TlCuScS₃ in P2₁/m
functional: ML-r²SCAN
density of states at the Fermi level: 0.394 per eV per atom

Ba10MgO in P4/mmm
functional: ML-r²SCAN
optical dielectric constant (imaginary part, 633 nm): 8.0

Hg₃AsS₃BrO in P1̄
functional: ML-r²SCAN+rVV10
elastic constant C33: 34 GPa

Ta3Ni4 in I4/mmm
functional: ML-r²SCAN
R_min at the reflectivity dip: 49.3 %

CrMgSe₂ in R3̄m
functional: ML-r²SCAN
volume-specific absorption cross-section σ_abs/V of a small sphere in H₂O (400–700 nm): 4.41 μm²/μm³

AgMgInF₆ in P3̄1c
functional: ML-r²SCAN
birefringence magnitude: 0.033

TaFeRuZr in F4̄3m
functional: ML-r²SCAN
vibrational free energy at 1000 K: -383 meV atom⁻¹

Y₂OsPd₃Ge₄ in P4mm
functional: ML-r²SCAN
imaginary part of the interband dielectric function at 1 eV: 36.0

AgHg₂YS₄ in I4̄2m
functional: ML-r²SCAN
largest gap in the vibrational density of states (VDOS): 46 cm⁻¹

La₂SnIn in P4/mmm
functional: ML-r²SCAN
solar absorptance at zero transmittance: 41.9 %

Mg2GeS4 in Pnma, at 300 K
functional: ML-r²SCAN
ω at 90% κph accumulation: 142 cm⁻¹

Mn₃Rh₅ in Amm2
functional: ML-r²SCAN
optical dielectric constant (imaginary part, 633 nm): 32.6

Cu2HgSnS4 in Pmn21
functional: ML-r²SCAN
mean longitudinal optical phonon energy: 23.3 meV

film of Sn(100) on TiAl-terminated antiperovskite-structured Ti₃AlN(001)
functional: ML-r²SCAN+rVV10
interlayer distance at the interface: 2.33 Å

Mn₆VO₁₂ in Pmma
functional: ML-r²SCAN+U
N(EF) including spin-orbit coupling: 0.154 per eV per atom

(O₂)SnF₅ in P1̄
functional: ML-r²SCAN+rVV10
predicted lowest direct bandgap: 1.31 eV

Ni₁₄CoAl in P6̄m2
functional: ML-r²SCAN
energy width ΔE of the hyperbolic window: 0.000 eV

Fe₂₁Ge₄InGa₃ in P3̄m1
functional: ML-r²SCAN
energy gain of the FM state over the most stable alternative spin configuration: 40 meV per magnetic atom

Fr₂Li₂GeO₄ in P1̄, at a temperature of 300 K
functional: ML-r²SCAN
ω at 90% κph accumulation: 185 cm⁻¹

MnAl₄Co₇Ni₄ in I4/mmm
functional: ML-r²SCAN
Fermi velocity vF (rms): 4.83 ×10⁵ m/s

Cd₂(AsF₆)(HF₂)F₂ in P1̄
functional: ML-r²SCAN+rVV10 shifted to the HSE06 gap
direct contribution to the absorption coefficient at 589 nm: 0.0 per μm

Na₃AlF₆ in Pna2₁
functional: ML-r²SCAN
vibrational free energy at 1000 K: -268 meV atom⁻¹

VCo₆Al in P4/mmm
functional: ML-r²SCAN
bulk modulus: 178 GPa

Zr₂SbPPt₁₀ in P4/mmm
functional: ML-r²SCAN
lowest volume plasmon energy Ep: 15.5 eV

Ba₂SrGa₂O₆ in I4/mmm
functional: ML-r²SCAN
maximum IR mode intensity: 2926 km/mol

LaRh₃GaH in Cmcm
functional: ML-r²SCAN
imaginary part of the interband dielectric function at 3 eV: 12.4

Pd₅Si in C2/m
functional: ML-r²SCAN
interband ε2 averaged over 800–2500 nm: 43.3

YIn3 in Pm-3m
functional: ML-r²SCAN
Young's modulus of elasticity: 73 GPa

LiScTe₂ in C2/m
functional: ML-r²SCAN+rVV10
V/N: 25.8 A^3/atom

NbV₇Si₁₆ in P6₄22
functional: ML-r²SCAN
atomization energy per atom: 5.22 eV atom⁻¹

Fe₇CoIr₂₄ in P3̄m1
functional: ML-r²SCAN
Debye temperature θD: 412 K

BaNiAg₂S₂F₂ in P4mm
functional: ML-r²SCAN shifted to the HSE06 gap
long-wavelength index of refraction: 2.39